{"formula": "Sr on an AlN (0001̄) substrate", "xc": "ML-r²SCAN", "interfacial energy [J m-2]": 1.4}
{"formula": "Lu₃Si₅ on an AlP (001) substrate", "xc": "ML-r²SCAN", "interfacial energy [J m-2]": 0.3}
{"formula": "Pt₃In on a Si (100) substrate", "xc": "ML-r²SCAN", "interfacial energy [J m-2]": -1.2}
{"formula": "ZrNi2Ga on InP(001)", "xc": "ML-r²SCAN", "interfacial energy [J m-2]": -0.1}
{"formula": "ScB2 on CdSe(10-10)", "xc": "ML-r²SCAN", "interfacial energy [J m-2]": 0.4}
{"formula": "V₃Ir on an AlGaAs₂ (001) substrate", "xc": "ML-r²SCAN", "interfacial energy [J m-2]": 1.3}
{"formula": "ErAu on a GaN (101̄0) substrate", "xc": "ML-r²SCAN", "interfacial energy [J m-2]": -0.3}
{"formula": "TaNi₃ on a GaN (101̄0) substrate", "xc": "ML-r²SCAN", "interfacial energy [J m-2]": 1.7}
{"formula": "Ta₂C on an AlSb (110) substrate", "xc": "ML-r²SCAN", "interfacial energy [J m-2]": 1.5}
{"formula": "BaSi₆ on a Si (110) substrate, with Se segregation", "xc": "ML-r²SCAN", "interfacial energy [J m-2]": 0.0}
{"formula": "YPb₃ on a BeTe (110) substrate", "xc": "ML-r²SCAN", "interfacial energy [J m-2]": -0.3}
{"formula": "RuGa on a Ge (111) substrate", "xc": "ML-r²SCAN", "interfacial energy [J m-2]": 0.7}
{"formula": "ScSe on a GaP (100) substrate", "xc": "ML-r²SCAN", "interfacial energy [J m-2]": 0.1}
{"formula": "Sc₅Si₃ on a Si (110) substrate, with Au segregation", "xc": "ML-r²SCAN", "interfacial energy [J m-2]": 0.4}
{"formula": "ZrRuSi on a Ga₂AsSb (001) substrate", "xc": "ML-r²SCAN", "interfacial energy [J m-2]": 0.7}
{"formula": "Ti₂AlC on an AlGaN₂ (0001) substrate", "xc": "ML-r²SCAN", "interfacial energy [J m-2]": -1.9}
{"formula": "Nb₅Si₃ on a ZnS (001) substrate", "xc": "ML-r²SCAN", "interfacial energy [J m-2]": 1.0}
{"formula": "EuSi₂ on a Si (100) substrate, with Mg segregation", "xc": "ML-r²SCAN", "interfacial energy [J m-2]": 1.1}
{"formula": "ZrRu on Cd2SeTe(001)", "xc": "ML-r²SCAN", "interfacial energy [J m-2]": 0.3}
{"formula": "V2AlC on Ge(111)", "xc": "ML-r²SCAN", "interfacial energy [J m-2]": 0.6}
{"formula": "Hf3Si2 on GaSb(001)", "xc": "ML-r²SCAN", "interfacial energy [J m-2]": 0.8}
{"formula": "ZrNi on a GaP (100) substrate", "xc": "ML-r²SCAN", "interfacial energy [J m-2]": -0.5}
{"formula": "ScRh on a GaP (100) substrate", "xc": "ML-r²SCAN", "interfacial energy [J m-2]": 0.4}
{"formula": "ZrGa₂ on a 4H-SiC (0001) substrate", "xc": "ML-r²SCAN", "interfacial energy [J m-2]": 1.9}
{"formula": "YRh₅ on a 4H-SiC (0001̄) substrate", "xc": "ML-r²SCAN", "interfacial energy [J m-2]": -0.5}
{"formula": "ZrCr₂ on an InAlAs₂ (001) substrate", "xc": "ML-r²SCAN", "interfacial energy [J m-2]": 0.0}
{"formula": "CrSi on a Si (100) substrate", "xc": "ML-r²SCAN", "interfacial energy [J m-2]": 1.8}
{"formula": "CoGa on Cd2SeTe(110)", "xc": "ML-r²SCAN", "interfacial energy [J m-2]": 0.9}
{"formula": "PdIn on an InAs (100) substrate", "xc": "ML-r²SCAN", "interfacial energy [J m-2]": 0.8}
{"formula": "Cr₃Si on an AlGaAs₂ (110) substrate", "xc": "ML-r²SCAN", "interfacial energy [J m-2]": 2.1}
{"formula": "Ti₃Rh₅ on a H-terminated diamond (110) substrate", "xc": "ML-r²SCAN", "interfacial energy [J m-2]": 1.2}
{"formula": "NbAl₃ on an O-terminated diamond (100) substrate", "xc": "ML-r²SCAN", "interfacial energy [J m-2]": -3.7}